{"formula": "Y3IrAl3SnP", "sg": "P-6, No. 174", "xc": "ML-DFT (r2SCAN)", "B0 [GPa]": 97}
{"formula": "Li4NiHfO6", "sg": "C2, No. 5", "xc": "ML-DFT (r2SCAN)", "B0 [GPa]": 114}